## BaLi2GeSe4(110) [I-42m]
ML-r²SCAN results
valence band maximum below the vacuum level: 4.90 eV

## Sr16Ba4Ge2Te7Se9(001) [P-1]
ML-r2SCAN+rVV10 results
valence band maximum below the vacuum level: 3.17 eV

## NaVO4H2(100) [C2/c]
ML-r2SCAN+rVV10 results
valence band maximum below the vacuum level: 6.66 eV

## ordered ZnTe0.8S0.2(011) [Imm2]
ML-r²SCAN results
valence band maximum below the vacuum level: 5.58 eV

## B4C(11-1) [Cc]
ML-r²SCAN results
valence band maximum below the vacuum level: 5.45 eV

## W2MnKO8(10-1) [C2/c]
ML-r²SCAN results
valence band maximum below the vacuum level: 6.29 eV

## CuSO4 [Cmcm], (112) surface
ML-r2SCAN+U+rVV10 results
valence band maximum below the vacuum level: 8.04 eV

## Ca2SiO4 [I4/mmm], (001) surface
ML-r²SCAN results
valence band maximum below the vacuum level: 4.03 eV

## Rb8Fe8O19 [C2/m], (13-1) surface
ML-r²SCAN results
valence band maximum below the vacuum level: 3.71 eV

## SiH4(11-2) [C2/c]
ML-r2SCAN+rVV10 results
valence band maximum below the vacuum level: 7.90 eV

## HfMgY2S6(010) [P21/c]
ML-r²SCAN results
valence band maximum below the vacuum level: 6.36 eV

## InSr3As3(100) [Pnma]
ML-r2SCAN+rVV10 results
valence band maximum below the vacuum level: 3.20 eV

## BaCdAl4O8 [P-31m], (0001) surface
ML-r²SCAN results
valence band maximum below the vacuum level: 5.34 eV

## Cd3V(SO4)3 [P-1], (110) surface
ML-r²SCAN results
valence band maximum below the vacuum level: 4.51 eV

## Ce3HfO8 [Pm-3m], (110) surface
ML-r²SCAN results
valence band maximum below the vacuum level: 6.15 eV

## GaMgYGeO6(102) [P21/c]
ML-r²SCAN results
valence band maximum below the vacuum level: 6.62 eV